# Learned estimates of DFT results for known or invented materials

| Crystal | Space group | Theory | Remark | Result |
|---|---|---|---|---|
| amorphous germanium-antimony-tellurium-selenium (22 at.% Ge, 5 at.% Sb, 52 at.% Te and 21 at.% Se) | - | ML-hybrid DFT (HSE06) | a learned potential made the glass | predicted gap without tail states 1.5 eV |
| Ni2AlO2(BO3) | Pbam | ML-r2SCAN+U and HSE06 | - | static permittivity 8 |
| P63/mmc Li3P(10-11) on Fm-3m TaN(100), fit 2 | - | ML-r2SCAN+rVV10 | this method failed a lab check | work of separation 1.1 J/m² |
| a-Zr21.1Si11.1K2.4O65.5 | - | ML-r2SCAN+rVV10 | a learned potential made the glass | formation energy -3.4 eV/atom |